Values estimated by a neural network (not simulated directly).

Calculations on Pb(001) on La2SiO5(−101) (X1 oxyorthosilicate structure) with ML-r2SCAN+rVV10 yield an interface spacing of 2.43 Å.

Calculations on a film of Pb(111) on Zr-terminated 211 MAX-structured Zr$_{2}$SnC(0001) with ML-r2SCAN+rVV10 yield an interface spacing of 2.57 Å.

Calculations on Tl(0001) on MoN-ended MoN(11−20) (δ-MoN structure) with ML-r2SCAN+rVV10 yield an interface spacing of 2.42 Å.

With ML-r2SCAN+rVV10, we obtain for a film of Ag(111) on rutile-structured RuO$_{2}$(100) an interface spacing of 1.82 Å.